TlAc2NpS6 (R3); ML-r2SCAN+rVV10; predicted direct band gap with SOC: 0.5 eV
BiAcO2(O2) (Cm); ML-HSE06; predicted direct band gap with SOC: 2.3 eV
Ti2NiOsSn2 (I-42d); ML-HSE06; predicted direct band gap with SOC: 0.9 eV
Mg2HfS4 (Cmmm); ML-HSE06; predicted direct band gap with SOC: 2.5 eV
MgGa2GeP4 (Pnnm); ML-GW (G0W0 from r2SCAN); predicted direct band gap with SOC: 2.2 eV
GaSeCl (Cmc21); ML-HSE06; predicted direct band gap with SOC: 3.6 eV
CaHfSe3 (Pnma); ML-r2SCAN+rVV10; predicted direct band gap with SOC: 0.9 eV
Cs2CeHg2S5 (P2/c); ML-r2SCAN+rVV10; predicted direct band gap with SOC: 1.0 eV
TlCu2ICl2 (P21/m); ML-HSE06; predicted direct band gap with SOC: 3.1 eV
Al2Te2Cr2O13 (P-1); ML-r2SCAN; predicted direct band gap with SOC: 1.2 eV
TiSnO4 (Pbcn); ML-r2SCAN; predicted direct band gap with SOC: 3.0 eV
Li6MoO6 (P31); ML-r2SCAN; predicted direct band gap with SOC: 3.3 eV
Cs2ThMg2S5 (C2/m); ML-r2SCAN+rVV10; predicted direct band gap with SOC: 3.0 eV
CaTeO3 (P21/c); ML-GW (G0W0 from r2SCAN); predicted direct band gap with SOC: 6.1 eV
Tl3BaCd2F9 (P-3m1); ML-r2SCAN; predicted direct band gap with SOC: 4.4 eV
Pb5(VO4)3I (P63/m); ML-r2SCAN; predicted direct band gap with SOC: 2.6 eV
BiO2 (C2/c); ML-r2SCAN; predicted direct band gap with SOC: 1.7 eV
Na4YSbO6 (C2); ML-HSE06; predicted direct band gap with SOC: 4.6 eV
CsAsSnTe3 (R3m); ML-HSE06; predicted direct band gap with SOC: 0.8 eV
Ba12U3PaOs4N24 (P-1); ML-HSE06; predicted direct band gap with SOC: 1.2 eV
Na3PaTl4Pb2S8 (Pmn21); ML-HSE06; predicted direct band gap with SOC: 1.8 eV
Ag2TiTeO6 (Fm-3m); ML-r2SCAN; predicted direct band gap with SOC: 1.9 eV
Tl5SbSe4 (C2/m); ML-r2SCAN+rVV10; predicted direct band gap with SOC: 0.5 eV
Fr2UO2Cl4 (C2/m); ML-r2SCAN+rVV10; predicted direct band gap with SOC: 2.2 eV
FrTlSb2S4 (C2/c); ML-r2SCAN+rVV10; predicted direct band gap with SOC: 1.8 eV
K7Cd2Cu4P19 (P21/c); ML-HSE06; predicted direct band gap with SOC: 2.2 eV
Cs4PoS4 (P-1); ML-r2SCAN+rVV10; predicted direct band gap with SOC: 1.8 eV
K3AsO3 (P213); ML-r2SCAN; predicted direct band gap with SOC: 4.2 eV
Cs2SnW3O12 (C2); ML-HSE06; predicted direct band gap with SOC: 4.5 eV
Na2UO2Te2 (C2/m); ML-HSE06; predicted direct band gap with SOC: 1.0 eV
Cs3TlBr4 (Cmmm); ML-HSE06; predicted direct band gap with SOC: 4.4 eV
MgS2 (I4/mcm); ML-GW (G0W0 from r2SCAN); predicted direct band gap with SOC: 4.0 eV